# A fitted model's guesses for possibly hypothetical materials (not first-principles results)

| Crystal | Space group | System | Theory | Remark | Result |
|---|---|---|---|---|---|
| β-Al0.75In0.5Ga0.75O3/β-AlGaO3 on β-Ga2O3(010) | - | - | an ML model of a dielectric-dependent hybrid + SOC | this method failed a lab check | electron barrier from the first layer into the second 1.14 eV |
| TiY2N3 | P-3m1 | - | ML-HSE | - | estimated band gap 0.00 eV |
| CaSn$_{3}$Se$_{2}$S$_{2}$ | No. 160 | - | ML-r2SCAN+rVV10 | without LO-TO splitting | highest zone-center phonon 239 cm-1 |
| HoAlGe | Cmcm | - | ML-r²SCAN | - | resistivity at 300 K 17.9 μΩ cm |
| CoGa(110)/bismuth oxyfluoride (001) | - | - | ML-r2SCAN+rVV10 with HSE06 band edges | this method failed a lab check | electron barrier 0.86 eV |
| glassy Ge$_{0.6}$Ga$_{0.24}$In$_{0.16}$O$_{1.8}$ | - | - | ML-r2SCAN+rVV10 | a learned potential made the glass | Young's modulus 75 GPa |
| La$_{2}$O$_{3}$ | No. 12 | O-site Se (SeO) | ML-r2SCAN with HSE06 band edges | further charges may be stable | transition level above valence band (+1/0) 1.15 eV |
| glassy Si$_{0.9}$Al$_{0.1}$O$_{x}$N$_{y}$ (N/(N+O) = 0.3) | - | - | ML-HSE | a learned potential made the glass | estimated gap with tail states 4.85 eV |
| Al with B in solid solution (650 K) | - | - | ML-r²SCAN | - | free energy of segregation to grain boundaries -0.80 eV |
| Nb$_{3}$NaN | No. 221 | - | ML-r²SCAN | - | formation energy -0.23 eV/atom |
| ordered GaSb$_{0.8}$P$_{0.2}$ | No. 82 | (102) facet | ML-r²SCAN | - | adsorption energy of H by r2SCAN 0.31 eV |
| interface of Ge$_{0.625}$Si$_{0.375}$ with GaAs$_{0.125}$P$_{0.5}$Sb$_{0.375}$ on a (110) Ge substrate | - | - | ML-HSE06 + SOC | this method failed a lab check | electron barrier from the first layer into the second 0.31 eV |
| IrBi6O12 | R-3 | - | ML-HSE | - | estimated band gap 1.32 eV |
| bilayer TiOCl | - | - | ML-r2SCAN+rVV10 | this method failed a lab check | work of separation 0.223 J/m² |
| Li3TiF6 | C2/c | - | ML-r2SCAN+U | without LO-TO splitting | highest zone-center phonon 602 cm-1 |
| La0.5Bi0.5Ga0.5Sc0.5O3/PbTiO3 on AgNbO3(001) | - | - | an ML model of a dielectric-dependent hybrid + SOC | this method failed a lab check | electron barrier from the first layer into the second -1.18 eV |
| Na$_{2}$ZrF$_{6}$ | No. 15 | at 300 K | ML-r²SCAN | - | isotopically pure lattice thermal conductivity 1.69 W/(m K) |
| Ge$_{3}$MnO$_{7}$ | No. 11 | - | ML-HSE | - | formation energy -1.75 eV/atom |
| Fm-3m Pt(111) on P-3m1 Mg3Sb2(10-11) | - | - | ML-r2SCAN+rVV10 | this method failed a lab check | work of separation 2.20 J/m² |
| Y$_{2}$TeO$_{2}$ | No. 71 | - | ML-r²SCAN | - | bulk modulus 81 GPa |
| BaAgP$_{3}$O$_{9}$ | No. 19 | - | ML-r²SCAN | - | bulk modulus 47.5 GPa |
| K$_{3}$YSb$_{2}$Te$_{6}$ | No. 12 | (100) facet | ML-r2SCAN+rVV10 | - | surface energy 0.33 J/m2 |
| SrCa$_{2}$ | No. 164 | - | ML-r²SCAN | - | mean linear thermal expansion at 300 K 19.4 ppm/K |
| YGe in contact with InAlP$_{2}$(001) | - | - | ML-r2SCAN with HSE06 band edges | this method failed a lab check | electron barrier 0.86 eV |